Estimates from a network trained on simulations for known or invented materials (not first-principles results)

Calculations on a Na3Li2SbO5(3 0 -2) slab (C2/m, No. 12) with ML-r2SCAN yield an ionization potential of 4.56 eV.